These calculated values have been blurred a little, so none is exact.

Modelling a pair made of boron at the silicon position and boron at the silicon position in 3C-SiC (F-43m, no. 216) with approximate HSE06, one finds that the pair binding energy for neutral defects (positive if bound) is 1.13 eV.
The approximate HSE06 functional places the pair binding energy for neutral defects (positive if bound) for a pair made of sodium at an interstitial site and germanium on a lattice site in c-Si at 0.7 eV.
Approximate HSE06 puts the pair binding energy for neutral defects (positive if bound) for Ge on C's site next to Si on C's site in C (Fd-3m) at -1.88 eV.
With exchange and correlation described by approximate HSE06, the pair binding energy for neutral defects (positive if bound) for F on O's site next to a vacancy of O in monoclinic HfO2 (P21/c) is about 0.61 eV.
If you need the pair binding energy for neutral defects (positive if bound) for a pair made of hydrogen at an interstitial site and hydrogen at an interstitial site in diamond cubic Si (Fd-3m, no. 227), approximate HSE06 gives 1.5 eV.
The table lists the approximate HSE06 pair binding energy for neutral defects (positive if bound) for a pair made of tin on a lattice site and bismuth on a lattice site in diamond-cubic Ge as 0.07 eV.
Next is a pair made of yttrium at the hafnium position and tantalum at the hafnium position in ferroelectric orthorhombic HfO2, where approximate HSE06 puts the pair binding energy for neutral defects (positive if bound) at 4.68 eV.
In the case of interstitial F next to interstitial F in zinc-blende SiGe (F-43m, an ordered alloy) (remark: F_i–F_i(0) can rearrange into a lower defect; F_i can rearrange into a lower defect), the pair binding energy for neutral defects (positive if bound) from approximate HSE06 is 1.94 eV.
Here the pair binding energy for neutral defects (positive if bound) for a pair made of nitrogen at the oxygen position and carbon at the oxygen position in HfZrO4 (Pc, no. 7, an ordered alloy) (remark: a level of C_O–N_O may be missing) is given by approximate HSE06 as 3.4 eV.
The entry for a pair made of germanium at the silicon position and germanium at the silicon position in β-Si3N4 (P6_3/m, no. 176) records the approximate HSE06 pair binding energy for neutral defects (positive if bound) as -0.02 eV.
Next is a pair made of germanium at the gallium position and cadmium at the gallium position in wurtzite GaN (P6_3mc, no. 186), where approximate HSE06 puts the pair binding energy for neutral defects (positive if bound) at about 2.7 eV.
Q: What is the approximate HSE06 pair binding energy for neutral defects (positive if bound) for Sb on Ge's site next to a vacancy of Ge in rutile GeO2 (P42/mnm) (remark: the host may rearrange around Sb_Ge–v_Ge(0); v_Ge(0) can rearrange into a lower defect; the host may rearrange around v_Ge(0); v_Ge can rearrange into a lower defect)? A: 2.92 eV.
Approximate HSE06 | a pair made of an oxygen self-interstitial and hafnium at the aluminum position in α-Al2O3 (R-3c, no. 167) | pair binding energy for neutral defects (positive if bound) | about 3.3 eV
As for Bi on Si's site next to S on Si's site in diamond cubic Si (Fd-3m), the pair binding energy for neutral defects (positive if bound) with approximate HSE06 comes out at about 1.06 eV.
If approximate HSE06 is used for a pair made of hydrogen at an interstitial site and hydrogen at an interstitial site in zinc-blende CdTe (F-43m, no. 216), the resulting pair binding energy for neutral defects (positive if bound) is 3.03 eV.
